amorphous Ti₀.₆Ba₀.₄O₁.₆ was studied in ML-r2SCAN with HSE06's shift (remark: a learned potential made the glass; this method failed a lab check), where its predicted Tauc gap equals 4.57 eV.

amorphous La73Ba27 oxide was studied in ML-r2SCAN with HSE06's shift (remark: a learned potential made the glass; this method failed a lab check), where its predicted Tauc gap equals 4.50 eV.

amorphous Si₀.₇₄Ti₀.₂₆O₂ was studied in ML-r2SCAN with HSE06's shift (remark: a learned potential made the glass; this method failed a lab check), where its predicted Tauc gap equals 4.90 eV.

Within ML-r2SCAN with HSE06's shift, amorphous Hf73Al10N10Lu7 oxide (remark: a learned potential made the glass; this method failed a lab check) is found to have a predicted Tauc gap of 4.76 eV.

Within ML-r2SCAN with HSE06's shift, amorphous Ta₀.₆₂Hf₀.₂₂Al₀.₁₆O₂.₂₃ (remark: a learned potential made the glass; this method failed a lab check) is found to have a predicted Tauc gap of 4.80 eV.

amorphous As₂₉S₁₁Se₆₀ was studied in ML-r2SCAN with HSE06's shift (remark: a learned potential made the glass; this method failed a lab check), where its predicted Tauc gap equals 1.60 eV.

amorphous Al54P25Si21 oxide was studied in ML-r2SCAN with HSE06's shift (remark: a learned potential made the glass; this method failed a lab check), where its predicted Tauc gap equals 6.70 eV.

Within ML-r2SCAN with HSE06's shift, amorphous Hf54Ni46 oxide (remark: a learned potential made the glass; this method failed a lab check) is found to have a predicted Tauc gap of 4.59 eV.

Within ML-r2SCAN with HSE06's shift, amorphous Ge₁₉S₁₅Sb₂₉Se₃₇ (remark: a learned potential made the glass; this method failed a lab check) is found to have a predicted Tauc gap of 1.03 eV.

Within ML-r2SCAN with HSE06's shift, amorphous Si54Ge22Te24 (remark: a learned potential made the glass; this method failed a lab check) is found to have a predicted Tauc gap of 0.81 eV.

Within ML-r2SCAN with HSE06's shift, amorphous Si60Y40 oxynitride with 55% N (remark: a learned potential made the glass; this method failed a lab check) is found to have a predicted Tauc gap of 4.30 eV.

Within ML-r2SCAN with HSE06's shift, amorphous SiMgTaOxNy (Si:Mg:Ta = 83:10:7, O:N = 47:53) (remark: a learned potential made the glass; this method failed a lab check) is found to have a predicted Tauc gap of 4.07 eV.

amorphous La₂₇Si₂₃Te₅₀ was studied in ML-r2SCAN with HSE06's shift (remark: a learned potential made the glass; this method failed a lab check), where its predicted Tauc gap equals 1.62 eV.

Within ML-r2SCAN with HSE06's shift, amorphous Ge₃In₃₄Se₆₃ (remark: a learned potential made the glass; this method failed a lab check) is found to have a predicted Tauc gap of 1.34 eV.

Within ML-r2SCAN with HSE06's shift, amorphous Ti50Nb26Ge16Ta8 oxide (remark: a learned potential made the glass; this method failed a lab check) is found to have a predicted Tauc gap of 4.16 eV.

amorphous Ga25Sn6Se69 was studied in ML-r2SCAN with HSE06's shift (remark: a learned potential made the glass; this method failed a lab check), where its predicted Tauc gap equals 1.25 eV.

amorphous Ge33Bi16Sb11Te40 was studied in ML-r2SCAN with HSE06's shift (remark: a learned potential made the glass; this method failed a lab check), where its predicted Tauc gap equals 0.43 eV.

amorphous Ag43Si28Hf18Nb11 oxide was studied in ML-r2SCAN with HSE06's shift (remark: a learned potential made the glass; this method failed a lab check), where its predicted Tauc gap equals 3.80 eV.

Within ML-r2SCAN with HSE06's shift, amorphous PSiOxNy (P:Si = 60:40, O:N = 56:44) (remark: a learned potential made the glass; this method failed a lab check) is found to have a predicted Tauc gap of 5.34 eV.

amorphous Al77Sr23 oxynitride with 60% N was studied in ML-r2SCAN with HSE06's shift (remark: a learned potential made the glass; this method failed a lab check), where its predicted Tauc gap equals 3.67 eV.

amorphous Si44Ge14S42 was studied in ML-r2SCAN with HSE06's shift (remark: a learned potential made the glass; this method failed a lab check), where its predicted Tauc gap equals 1.61 eV.

amorphous As48Ag13S39 was studied in ML-r2SCAN with HSE06's shift (remark: a learned potential made the glass; this method failed a lab check), where its predicted Tauc gap equals 1.08 eV.

Within ML-r2SCAN with HSE06's shift, amorphous Al60La22B18 oxide (remark: a learned potential made the glass; this method failed a lab check) is found to have a predicted Tauc gap of 6.32 eV.

Within ML-r2SCAN with HSE06's shift, amorphous Al₀.₆₄Ti₀.₂₈La₀.₀₈O₁.₆₄ (remark: a learned potential made the glass; this method failed a lab check) is found to have a predicted Tauc gap of 4.43 eV.